Machine-learning estimates, not calculations

Crystal, Method, Remark, Work of separation [J/m²]
rhenium(0001) on top of VSi-terminated A15-structured trivanadium silicide (001), estimated r2SCAN+rVV10, "this method has passed no lab check, and failed one on pairs that react", 5.53
P21/m TiS3(10-1) on R-3m SrCN2(01-12), estimated r2SCAN+rVV10, -, 0.52
cubic niobium-tin(111)/cubic lead(111) interface, estimated r2SCAN+rVV10, -, 2.16
hexagonal strontium(10-11)/hexagonal AuSn(10-10) interface, estimated r2SCAN+rVV10, -, 2.09
I-42m Cu2CdGeTe4(001) on F-43m LiAlGe(110), estimated r2SCAN+rVV10, -, 0.8
I4/mcm Hf2Ge(112) on Fm-3m HfO2(111), estimated r2SCAN+rVV10, this method failed a lab check: work of separation, 1.65
hexagonal ruthenium(10-10)/orthorhombic titanium monoboride (101) interface, estimated r2SCAN+rVV10, -, 5.24
P63/mmc Tl(10-11) on Pmmn RuB2(110), estimated r2SCAN+rVV10, -, 1.59